Estimated by a model fitted to DFT

Within surrogate HSE06, Ge on the Zn site neighboring a F interstitial defect in indium gallium zinc oxide (P2/m) (an ordered alloy) is found to have a pairing energy (Ge_Zn (q = +2) + Fᵢ (q = -1) -> (Ge_Zn-Fᵢ) (q = +1), isolated defects minus complex) of 0.78 eV.